ML-r2SCAN meta-GGA predicts that a stack with a mixed oxide of boron (75%) and beryllium (25%) between amorphous SiO2 and amorphous HfO2 (remark: a learned potential made the glass; this method failed a lab check; the HfO2 is largely crystalline) has a ΔVth of -0.054 V. ML-r2SCAN meta-GGA gives a stack with a mixed oxide of zirconium (75%) and samarium (25%) between amorphous SiO2 and amorphous HfO2 (remark: a learned potential made the glass; this method failed a lab check; the HfO2 is largely crystalline) a ΔVth of -0.192 V. ML-r2SCAN meta-GGA predicts that amorphous SiO2/HfO2 with an oxide layer of Pm (remark: a learned potential made the glass; this method failed a lab check; the HfO2 is largely crystalline) has a ΔVth of -0.546 V. ML-r2SCAN meta-GGA gives the a-SiO2/a-HfO2 interface with ScO_x interlayer (remark: a learned potential made the glass; this method failed a lab check; the HfO2 is largely crystalline) a ΔVth of -0.118 V. ML-r2SCAN meta-GGA gives a stack with a mixed oxide of tantalum (50%) and thorium (50%) between amorphous SiO2 and amorphous HfO2 (remark: a learned potential made the glass; this method failed a lab check; the HfO2 is largely crystalline) a ΔVth of -0.252 V. ML-r2SCAN meta-GGA gives a stack with a mixed oxide of vanadium (75%) and holmium (25%) between amorphous SiO2 and amorphous HfO2 (remark: a learned potential made the glass; this method failed a lab check; the HfO2 is largely crystalline) a ΔVth of -0.195 V. ML-r2SCAN meta-GGA gives amorphous SiO2/HfO2 with an oxide layer of 50% Al and 50% Na (remark: a learned potential made the glass; this method failed a lab check; the HfO2 is largely crystalline) a ΔVth of -0.846 V. ML-r2SCAN meta-GGA predicts that a stack with a mixed oxide of strontium (50%) and barium (50%) between amorphous SiO2 and amorphous HfO2 (remark: a learned potential made the glass; this method failed a lab check; the HfO2 is largely crystalline) has a ΔVth of -1.280 V.